Machine-learning estimates, not calculations

Formula  Symmetry  System  Method  Remark  Result
alpha-Al2O3  -  first-neighbour pair formed by one N atom in place of a host O atom and a single Nb atom replacing Al  ML-estimated HSE06  -  association energy for N_O(+3) + Nb_Al(+2) → N_O–Nb_Al(+5) -1.8 eV
diamond-cubic Ge  Fd-3m  P replacing a Ge atom next to S in place of one Ge atom  surrogate HSE06  -  binding energy of the complex formed via P_Ge(+1) + S_Ge(0) + 2 e⁻ → P_Ge–S_Ge(-1) 0.94 eV
monoclinic HfO2  P21/c  Cr interstitial beside Al on the Hf site  ML-predicted HSE06  shallow levels aren't counted  transition level above valence band (+1/0) 3.21 eV
ZB GaAs  -  B on Ga's site next to Fe on Ga's site  ML-estimated HSE06  shallow levels aren't counted  ε(0/-1) − E_V 0.49 eV
Si (silicon)  -  defect pair of vanadium in an interstitial position and a zinc substitutional  estimated HSE06  -  binding energy of the complex (positive means attraction) for Zn_Si (q = -1) + vanadiumᵢ (q = +2) ⇌ (Zn_Si-vanadiumᵢ) (q = +1) 1.96 eV
wurtzite GaN  -  fluorine at a nitrogen site next to an extra, interstitial chromium atom  ML-predicted HSE06  shallow levels aren't counted  position of the +5/+4 level above the VBM 0.01 eV
β-Ga2O3  C2/m  nearest-neighbor pair of interstitial O and an extra, interstitial N atom  ML-predicted HSE06  -  complex binding energy, N_i(+1) + O_i(0) → N_i–O_i(+1) 0.79 eV
SnO  P4/nmm  Pt in interstitial configuration, q = +1, tetragonal  ML-HSE06  -  activation energy for migration 0.87 eV
cubic BN  -  nearest-neighbour configuration of a single Zn atom replacing B and a single S atom replacing N  surrogate HSE06  -  Fermi-level-dependent binding energy at the valence band's top 0.17 eV
C  Fd-3m  interstitial Li beside Ge in place of one C atom  estimated HSE06  -  neutral binding energy 0.67 eV
cuprite Cu2O  -  Ti-on-Cu substitution immediately neighbouring a single N atom replacing O  ML-HSE06  -  equilibrium binding energy at the valence band's top 0.4 eV
wurtzite AlN  -  Ge on Al's site next to interstitial Fe  surrogate HSE06  -  defect-pair binding energy for Ge_Al(+1) + Fe_i(0) → Ge_Al–Fe_i(+1) 0.16 eV
4H-SiC  -  Al substituting for Si paired with Cl on the C site  surrogate HSE06  -  association energy for Al_Si(-1) + Cl_C(+1) → Al_Si–Cl_C(0) 1.33 eV
Rh  -  vacancy-assisted Ba on Rh sites (with V_Rh), fcc  ML-predicted r2SCAN  -  energy barrier for diffusion (excluding formation) 2.33 eV
InGaZnO4  P2/m  one Ag atom in place of a host In atom in the first coordination shell of a single F interstitial, an ordered alloy  ML-HSE06  -  pair binding energy (Ag_In(0) + F_i(0) → Ag_In–F_i(0)) 0.93 eV
ZnTe  F-43m  interstitial H atom in charge state +1, zinc-blende  ML-predicted HSE06  -  activation energy for migration 0.53 eV